Surrogate-model predictions

ruthenium (10-11) [P63/mmc]/dicobalt silicide (100) [Pnma] interface | surrogate r²SCAN+rVV10 | work of separation 5 J/m²
ScPt (110) [Pm-3m]/Ti3B4 (001) [Immm] interface | surrogate r²SCAN+rVV10 | work of separation 2.8 J/m²
platinum silicide (101) [Pnma]/Ti2AlN (10-10) [P63/mmc] interface | surrogate r²SCAN+rVV10 | work of separation 2.2 J/m²
P6/mmm LaZn5(0001) on Pnnm FeAs2(001) | surrogate r²SCAN+rVV10 (remark: this method failed a lab check: work of separation) | work of separation 2.3 J/m²
BaAg2 (121) [Imma]/TaNi3 (010) [Pmmn] interface | surrogate r²SCAN+rVV10 | work of separation 2.6 J/m²
molybdenum monoboride (001) [I41/amd]/cesium hydride (110) [Fm-3m] interface | surrogate r²SCAN+rVV10 (remark: this method failed a lab check: work of separation) | work of separation 0.9 J/m²
lanthanum monotelluride (100) [Fm-3m]/Hf3Ge2 (100) [P4/mbm] interface | surrogate r²SCAN+rVV10 | work of separation 1.5 J/m²
nickel monoboride (111) [Cmcm]/LiC (101) [Immm] interface | surrogate r²SCAN+rVV10 (remark: this method failed a lab check: work of separation) | work of separation 0.8 J/m²
calcium hydride bromide (001) [P4/nmm]/rubidium selenide (110) [Fm-3m] interface | surrogate r²SCAN+rVV10 | work of separation 0.2 J/m²
NdMg2 (111) [Fd-3m]/Cr3C (010) [Pnma] interface | surrogate r²SCAN+rVV10 | work of separation 3.5 J/m²
antimony (0001) bonded to wolframite-structured magnesium tungstate (010) | surrogate r²SCAN+rVV10 (remark: this method failed a lab check: a work of adhesion's change between two substrates) | work of separation 0.3 J/m²
dysprosium dihydride (110) [Fm-3m]/yttrium diboride (10-10) [P6/mmm] interface | surrogate r²SCAN+rVV10 | work of separation 2.9 J/m²
P63/mmc Be(10-10) on Fm-3m LuN(100) | surrogate r²SCAN+rVV10 (remark: this method failed a lab check: work of separation) | work of separation 1.7 J/m²
tantalum nitride (10-10) [P-6m2]/gallium germanium telluride (0001) [R-3m] interface | surrogate r²SCAN+rVV10 (remark: this method failed a lab check: work of separation) | work of separation 0.4 J/m²
Ag3Sn (100) [Pmmn]/molybdenum diboride (10-14) [R-3m] interface | surrogate r²SCAN+rVV10 | work of separation 2.2 J/m²
bismuth (01-15) [R-3m]/SrPd5 (11-21) [P6/mmm] interface | surrogate r²SCAN+rVV10 | work of separation 1.9 J/m²
beryllium sulfide (111)B [F-43m]/Ba4Ta2O9 (0001) [P63/m] interface | surrogate r²SCAN+rVV10 | work of separation 1.4 J/m²
Mo3Ge (100) [Pm-3n]/Cu15Si4 (100) [I-43d] interface | surrogate r²SCAN+rVV10 | work of separation 3.8 J/m²
AlGaAs2 (001) [P-4m2] [zincblende (100)]/CZTS (001) [I-4] interface | surrogate r²SCAN+rVV10 | work of separation 1.5 J/m²
silica (110) [I-42d]/barium fluoride (111) [Fm-3m] interface | surrogate r²SCAN+rVV10 | work of separation 1.5 J/m²
cobalt monosilicide (111) [P213]/4H silicon carbide (0001)B interface | surrogate r²SCAN+rVV10 (remark: this method failed a lab check: work of separation) | work of separation 4 J/m²
Ta4AlC3 (0001) [P63/mmc]/PrMg2 (111) [Fd-3m] interface | surrogate r²SCAN+rVV10 | work of separation 2.9 J/m²
molybdenum (110) [Im-3m]/osmium (0001) [P63/mmc] interface | surrogate r²SCAN+rVV10 | work of separation 6 J/m²
R-3c Zr3O(0001) on Fm-3m Cs2GeF6(111) | surrogate r²SCAN+rVV10 (remark: this method failed a lab check: work of separation) | work of separation 0.6 J/m²